compound & theory & remark & E [GPa] \\
\hline
amorphous Sb28Ga12Se60 & ML-r²SCAN+rVV10 & a learned potential made the glass & 22.3 \\